Estimates, from a fitted model

For each compound: ML-estimated band-gap energy [eV]; ML-estimated thermal conductivity λ [W/(m K)]; ML-estimated enthalpy of formation from the elements [eV/atom]
Na7TaS6 (Pc) is 2.85 1.1 -1.32
BaAl$_{2}$Se$_{4}$ (barium aluminum selenide) is 4.19 1.4 -1.56
Sc$_{2}$BaAs$_{2}$O$_{7}$ is 3.92 1.7 -2.78
AuBa$_{3}$S$_{4}$Br is 2.14 0.71 -1.76
NaB2AsSe6 is 2.05 1.2 -0.39
Cs$_{0.92}$Rb$_{0.08}$YTe$_{3}$O$_{8}$ is 3.44 1.1 -1.85
SnH$_{6}$NCl$_{3}$O is 3.80 0.68 -0.79
K$_{2}$LiBiCl$_{6}$ (potassium lithium bismuth chloride) is 3.33 0.51 -1.70